Machine-learning estimates for known or invented materials (not calculations):

[ML-r2SCAN with HSE06 band edges] SrZn15SiS18 in P1, Zn vacancy, in the growth that favours it most (remark: further charges may be stable): ΔHf (EF = E_VBM + Eg/2) = 0.7 eV
[ML-r2SCAN+rVV10 with HSE06 band edges] Ta2O5 in Pmmn, orthorhombic, W-on-Ta substitution, under the most favorable growth conditions for the defect (remark: further charges may be stable): ΔHf (EF = E_VBM + Eg/2) = -0.2 eV